Neural-network predictions for possibly hypothetical materials.

ML-r2SCAN run on orthorhombic LuYCu2O4 (No. 61) finished: ε(0) = 11.9